Rough figures, taken from calculations and perturbed at random

approximate r2SCAN run on β-Ga2O3, interstitial Ag diffusion, charge state +1 finished: migration barrier (along [0 1 0]) = 0.38 eV
approximate r2SCAN run on NiSi (Pnma), vanadium migration by the vacancy mechanism, orthorhombic, on Ni's site, paired with a vacancy of Ni (remark: The search reached its limit of time before it had tried every likely hop, so a lower path is likelier than usual) finished: migration barrier (along [0 1 0]) = 2.3 eV
approximate HSE06 run on C (Fd-3m, #227), complex of a substitutional Mg impurity and a substitutional Al impurity finished: binding energy (positive if they attract) (Al_C(-1) + Mg_C(0) → Al_C–Mg_C(-1)) = 3.91 eV
approximate HSE06 run on 2H-WSe2 (P63/mmc, #194), complex of a P-for-Se substitution and a Cl-for-Se substitution finished: binding energy (positive if they attract) (Fermi level at the conduction band's bottom) = 0.58 eV
approximate HSE06 run on wurtzite AlN, complex of an Al-site vacancy and a C-for-N substitution (remark: C_N–v_Al(0) can rearrange into a lower defect; C_N–v_Al can rearrange into a lower defect; v_Al can rearrange into a lower defect) finished: binding energy (positive if they attract) (between neutral defects) = 2.03 eV
approximate HSE06 run on 4H-SiC (P63mc, #186), complex of a C-site vacancy and a B-for-C substitution finished: binding energy (positive if they attract) (between neutral defects) = 1.95 eV
approximate HSE06 run on rutile SnO2 (P42/mnm), N on O's site next to Sb on Sn's site finished: binding energy (positive if they attract) (Fermi level at the conduction band's bottom) = 1.07 eV
approximate HSE06 run on alpha-Al2O3 (R-3c), C on O's site next to a vacancy of O finished: binding energy (positive if they attract) (C_O(-1) + v_O(+1) → C_O–v_O(0)) = 1.48 eV
approximate HSE06 run on α-GaN, complex of an In-for-Ga substitution and a C-for-Ga substitution finished: binding energy (positive if they attract) (between neutral defects) = 0.51 eV
approximate HSE06 run on diamond cubic Si, complex of an interstitial O atom and a substitutional Au impurity finished: binding energy (positive if they attract) (between neutral defects) = 0.66 eV
approximate HSE06 run on zinc-blende ZnTe, interstitial F diffusion, charge state -1 finished: migration barrier (in all three dimensions) = 1.2 eV
approximate HSE06 run on InP (F-43m), Ge migration by the vacancy mechanism, zinc-blende, on In's site, paired with a vacancy of In, charge -2 finished: migration barrier (in all three dimensions) = 3.3 eV
approximate HSE06 run on h-BN, complex of a N-site vacancy and an O-for-N substitution (remark: O_N–v_N can rearrange into a lower defect) finished: binding energy (positive if they attract) (Fermi level at the valence band's top) = -1.14 eV
approximate HSE06 run on ordered Hf0.5Zr0.5O2 (Pc, #7), complex of a Sr-for-Hf substitution and a La-for-Hf substitution, long-range-ordered alloy finished: binding energy (positive if they attract) (between neutral defects) = 0.38 eV
approximate HSE06 run on alpha-quartz SiO2, complex of an interstitial F atom and an Al-for-Si substitution (remark: Al_Si–F_i can rearrange into a lower defect; F_i(+1) can rearrange into a lower defect; F_i can rearrange into a lower defect) finished: binding energy (positive if they attract) (Al_Si(0) + F_i(+1) → Al_Si–F_i(+1)) = 0.58 eV
approximate HSE06 run on zinc-blende GaAs (F-43m, #216), complex of an In-for-Ga substitution and an As-on-Ga antisite defect finished: binding energy (positive if they attract) (As_Ga(+2) + In_Ga(0) → As_Ga–In_Ga(+2)) = -0.19 eV
approximate HSE06 run on sinoite (Si2N2O), complex of a P-for-Si substitution and an Al-for-Si substitution finished: binding energy (positive if they attract) (Al_Si(0) + P_Si(+1) → Al_Si–P_Si(+1)) = 0.6 eV
approximate HSE06 run on m-ZrO2, complex of a Sr-for-Zr substitution and a Ga-for-Zr substitution (remark: the host may rearrange around Ga_Zr–Sr_Zr(-1)) finished: transition level above valence band (-1/-3) = 2.25 eV
approximate HSE06 run on diamond-cubic Ge (Fd-3m, #227), complex of an interstitial O atom and an interstitial F atom finished: binding energy (positive if they attract) (Fermi level at the conduction band's bottom) = 0.29 eV
approximate HSE06 run on monoclinic HfO2, complex of a Ta-for-Hf substitution and a Lu-for-Hf substitution finished: transition level above valence band (+1/0) = 0.28 eV
approximate HSE06 run on tetragonal SrTiO3 (I4/mcm), Al on Ti's site next to Nb on Ti's site (remark: sensitive to the host's soft mode; the perfect host can distort, which the reference lacks) finished: binding energy (positive if they attract) (Fermi level at mid-gap) = -0.06 eV
approximate HSE06 run on HfSiO4 (I41/amd, #141), complex of a Si-on-Hf antisite defect and an Al-for-Si substitution (remark: Al_Si–Si_Hf(+1) can rearrange into a lower defect; Al_Si–Si_Hf can rearrange into a lower defect; the host may rearrange around Al_Si–Si_Hf(+1)) finished: transition level above valence band (+1/0) = 0.2 eV
approximate HSE06 run on molybdenite (MoS2) (P63/mmc, #194), complex of a Ta-for-Mo substitution and a P-for-S substitution finished: transition level above valence band (0/-1) = -0.26 eV
approximate r2SCAN run on ordered zinc-blende In0.5Ga0.5As, interstitial Br diffusion, charge state -1 finished: migration barrier (within the (0 0 1) plane) = 0.99 eV